## Ca2Ni3GaSn4 (P-4m2)
ML-r2SCAN meta-GGA results
square root of the mean-square Fermi velocity: 6.4 ×10⁵ m/s

## Sr2MgO2F2 (I4/mmm)
ML-r2SCAN meta-GGA results
phonon free energy Fph(50 K): 50 meV/atom

## Mg2PtZn3 (R-3m)
ML-r2SCAN meta-GGA results
energy of cohesion: 2.8 eV per atom

## TbZn3In3Po3Sb5 (R-3m)
ML-r2SCAN+rVV10 results
square root of the mean-square Fermi velocity: 4.9 ×10⁵ m/s

## Sb2Mo2O7(TeO3)2 (P-1)
ML-HSE06 hybrid DFT results
predicted spin-orbit-corrected direct band-gap energy: 3.4 eV

## Ca6Ag2C (P21/c)
ML-r2SCAN meta-GGA results
ρλ: 31 ×10⁻¹⁶ Ω m²

## C14H8ClMgN5O4 (Cc)
ML-r2SCAN+rVV10 results
total magnetic moment per atom: 0.00 μB per atom

## Ba4Ce3GaAs4P3 (C2)
ML-r2SCAN+rVV10 and r2SCAN results
maximum polar LO phonon wavenumber: 292 cm^-1

## a-Se-As-Te-S (13 at.% As, 12 at.% Te and 5 at.% S, balance Se)
ML-r2SCAN+rVV10 results
remark: a learned potential made the glass
mean nearest-neighbour bond distance: 2.43 Å

## TlS2AtO8 (C2/m), at 300 K
ML-r2SCAN meta-GGA results
phonon thermal conductivity for a grain size of 100 nm: 0.7 W/mK

## La9Ga4Ag3GePd3 (Pbam)
ML-r2SCAN meta-GGA results
minimum unscreened ħω_p over polarizations: 1.3 eV

## K2TeBrF5 (P21/c)
ML-r2SCAN meta-GGA results
r2SCAN band gap before spin-orbit correction: 4.7 eV